A fitted model's guesses for real and hypothetical materials

Calculations on MgLaFeTiO₆ in F-43m with ML-r2SCAN+U yield a spacing between the uppermost valence band and the next one of like spin of 0.002 eV.

Calculations on Gd₂CrSiO₈ in I-4m2 with ML-r2SCAN+U yield a spacing between the uppermost valence band and the next one of like spin of 0.024 eV.

With ML-r2SCAN meta-GGA, we obtain for SrCu(SeO₄)₂ in P-1 a spacing between the uppermost valence band and the next one of like spin of 0.489 eV.

Calculations on NdCr₁₉O₄₈ in P1 with ML-r2SCAN+U yield a spacing between the uppermost valence band and the next one of like spin of 0.008 eV.

With ML-r2SCAN+rVV10, we obtain for Na₂SrNpBr₈ in P2/m a spacing between the uppermost valence band and the next one of like spin of 0.044 eV.

With ML-r2SCAN meta-GGA, we obtain for Na₄MnO₄ in P-42₁c a spacing between the uppermost valence band and the next one of like spin of 0.005 eV.

Calculations on Rb₂Ce₂VBr₉ in P1 with ML-r2SCAN+U yield a spacing between the uppermost valence band and the next one of like spin of 0.013 eV.

Calculations on K₈Ca₆U₃Zn₂WO₂₄ in P-1 with ML-r2SCAN meta-GGA yield a spacing between the uppermost valence band and the next one of like spin of 0.060 eV.

With ML-r2SCAN+U, we obtain for ThTaVF₆ in P-31c a spacing between the uppermost valence band and the next one of like spin of 0.005 eV.

Calculations on RaFe₁₂O₁₉ in P6₃/mmc with ML-r2SCAN+U yield a spacing between the uppermost valence band and the next one of like spin of 0.002 eV.

With ML-r2SCAN meta-GGA, we obtain for neptunyl(VI) fluoride (NpO₂F₂) in Pnma a spacing between the uppermost valence band and the next one of like spin of 0.000 eV.

With ML-r2SCAN+rVV10, we obtain for PbRb2NpBr8 in P2/m a spacing between the uppermost valence band and the next one of like spin of 0.126 eV.

With ML-r2SCAN+U, we obtain for CrIn₂SbP₂O₁₃ in P-1 a spacing between the uppermost valence band and the next one of like spin of 0.147 eV.

With ML-r2SCAN+U, we obtain for Bi2Co(SO4)2(TeO3)2 in P-1 a spacing between the uppermost valence band and the next one of like spin of 0.051 eV.

Calculations on Ag₂ReBr₂Cl₄ in Cc with ML-r2SCAN+rVV10 yield a spacing between the uppermost valence band and the next one of like spin of 0.021 eV.

Calculations on TlMoF₈ in P4/nmm with ML-r2SCAN meta-GGA yield a spacing between the uppermost valence band and the next one of like spin of 0.008 eV.

Calculations on Ni₂WSO₈ in Cmcm with ML-r2SCAN+U yield a spacing between the uppermost valence band and the next one of like spin of 0.014 eV.

Calculations on Ni₃MoF₆ in P2₁/c with ML-r2SCAN+U yield a spacing between the uppermost valence band and the next one of like spin of 0.008 eV.

With ML-r2SCAN meta-GGA, we obtain for Y₇LuGe₄Mo₄O₃₂ in I-4 a spacing between the uppermost valence band and the next one of like spin of 0.008 eV.

With ML-r2SCAN+U, we obtain for CoCr₂Ti₃(AsO₄)₆ in P1 a spacing between the uppermost valence band and the next one of like spin of 0.460 eV.

Calculations on GaCrF₄ in R32 with ML-r2SCAN+U yield a spacing between the uppermost valence band and the next one of like spin of 1.052 eV.

Calculations on ScCrO3 in P21/m with ML-r2SCAN+rVV10 yield a spacing between the uppermost valence band and the next one of like spin of 0.087 eV.

Calculations on UMnO₅ in Pcca with ML-r2SCAN+U yield a spacing between the uppermost valence band and the next one of like spin of 0.012 eV.

Calculations on Rb₂NaMo₃O₁₂ in R-3m with ML-r2SCAN meta-GGA yield a spacing between the uppermost valence band and the next one of like spin of 0.023 eV.